Estimates for ideal, clean interfaces

Pt2Ge3(100) grown on B6P(01-12) | ML-r2SCAN+rVV10 (remark: this method failed a lab check: work of separation) | work per unit area to separate the interface into two free surfaces: 2.97 J m-2